At the ML-r2SCAN level, an amorphous SiO2/HfO2 gate stack with 50% Ho–50% Sc oxide dipole layer (remark: a learned potential made the glass; this method failed a lab check; the HfO2 is largely crystalline) shows a threshold shift of -0.25 V.

At the ML-r2SCAN level, an amorphous SiO2/HfO2 gate stack with 75% Ce–25% Y oxide dipole layer (remark: a learned potential made the glass; this method failed a lab check; the HfO2 is largely crystalline) shows a threshold shift of -0.46 V.

At the ML-r2SCAN level, an amorphous SiO2/HfO2 gate stack with 75% Rb–25% Lu oxide dipole layer (remark: a learned potential made the glass; this method failed a lab check; the HfO2 is largely crystalline) shows a threshold shift of -1.69 V.

At the ML-r2SCAN level, an amorphous SiO2/HfO2 gate stack with 50% Gd–50% V oxide dipole layer (remark: a learned potential made the glass; this method failed a lab check; the HfO2 is largely crystalline) shows a threshold shift of -0.26 V.

According to ML-r2SCAN, amorphous SiO2/HfO2 with an oxide layer of 75% In and 25% Cs (remark: a learned potential made the glass; this method failed a lab check; the HfO2 is largely crystalline) has a threshold shift of -0.74 V.

According to ML-r2SCAN, an amorphous SiO2/HfO2 gate stack with 50% Lu–50% Pt oxide dipole layer (remark: a learned potential made the glass; this method failed a lab check; the HfO2 is largely crystalline) has a threshold shift of -0.36 V.

At the ML-r2SCAN level, amorphous SiO2/HfO2 with an oxide layer of 75% Y and 25% Na (remark: a learned potential made the glass; this method failed a lab check; the HfO2 is largely crystalline) shows a threshold shift of -0.82 V.

At the ML-r2SCAN level, amorphous SiO2/HfO2 with an oxide layer of Pa (remark: a learned potential made the glass; this method failed a lab check; the HfO2 is largely crystalline) shows a threshold shift of -0.21 V.

At the ML-r2SCAN level, an amorphous SiO2/HfO2 gate stack with 50% Ba–50% Ho oxide dipole layer (remark: a learned potential made the glass; this method failed a lab check; the HfO2 is largely crystalline) shows a threshold shift of -0.92 V.

At the ML-r2SCAN level, amorphous SiO2/HfO2 with an oxide layer of 75% Dy and 25% Y (remark: a learned potential made the glass; this method failed a lab check; the HfO2 is largely crystalline) shows a threshold shift of -0.39 V.

At the ML-r2SCAN level, an amorphous SiO2/HfO2 gate stack with 75% Sc–25% Pb oxide dipole layer (remark: a learned potential made the glass; this method failed a lab check; the HfO2 is largely crystalline) shows a threshold shift of -0.34 V.

At the ML-r2SCAN level, an amorphous SiO2/HfO2 gate stack with 75% Zr–25% Gd oxide dipole layer (remark: a learned potential made the glass; this method failed a lab check; the HfO2 is largely crystalline) shows a threshold shift of -0.17 V.